Within ML-r2SCAN, RbLi2Ni2F7 (I4/mmm) is found to have a distance to the next valence band of 0.003 eV. rhombohedral La2Mn2Ni15 (R-3m, #166) was studied in ML-r2SCAN, where its elastic constant (C44) equals 63.5 GPa. rhombohedral CdNiO2 (R-3m, #166) was studied in ML-GW (G0W0@r²SCAN), where its predicted least direct gap equals 1.67 eV. triclinic B20H18Fe3Br4O18 (P-1, #2) was studied in ML-r²SCAN+rVV10, where its largest spin moment within a sphere equals 3.19 μB. triclinic ZnMnV(SO4)2F2 (P-1, #2) (at 300 kelvin) was studied in ML-r²SCAN+U, where its median lifetime (heat carriers) equals 2.28 ps. Within ML-r²SCAN+U, A-site-ordered perovskite YCu3Cr4O12 is found to have a Debye temperature of 708 K. The (001) surface of Rb3Y2ScS6 (C2/m) was studied in ML-r2SCAN, where its tensile surface stress averaged over directions equals 0.06 N/m. cubic Os2CrZn (Fm-3m, #225) was studied in ML-r2SCAN, where its absorption of a small sphere in water (400 to 700 nm) equals 7.62 μm²/μm³. Within ML-r²SCAN+rVV10, triclinic C26H28PbP4O8 (P-1, #2) is found to have an elastic constant (C66) of 7.8 GPa. Within ML-r2SCAN, tetragonal Ru2AgGe (P-42m, #111) is found to have a reflectance (633 nm) of 57.0 %. Zn3Mo8RuW2 (P4/nmm) was studied in ML-r2SCAN, where its interband ε2 (0.75 eV) equals 59. Within ML-r²SCAN+U shifted to the HSE06 gap, orthorhombic Cs3MnO4 (Imm2, #44) is found to have a refractive index at 589 nm (along c) of 1.83.